Output of a DFT surrogate.

We ran ML-r²SCAN with HSE06 band edges on YRh5 on top of InGaAs2(001) (remark: this method failed a lab check) and found that its electron Schottky barrier is -0.13 eV.